crystal, symmetry, functional, imaginary part of the dielectric constant at a wavelength of 633 nm
YPdSn, "Pnma, #62", ML-DFT-r2SCAN, 13.4
TbIrGa3, "Pm-3m, #221", ML-DFT-r2SCAN, 19.5
ZrCoPdCu, "F-43m, #216", ML-DFT-r2SCAN, 20.5
PdAu5Zn8, "I-4, #82", ML-DFT-r2SCAN, 18.4
La8Al3SbTe4, "R-3m, #166", ML-r2SCAN+rVV10, 8.2
La6Yb4B50Rh5, "Amm2, #38", ML-DFT-r2SCAN, 11.7
Sc2Ga3Ag3Mo, "Imm2, #44", ML-DFT-r2SCAN, 21.6
AgTa2Al9, "I4/mmm, #139", ML-DFT-r2SCAN, 32.8